# Neural-network predictions for materials that may not exist

C16H13FO2S (space group P-1) was studied in ML-r2SCAN+rVV10, where its effective hole mass equals 9.7 mₑ.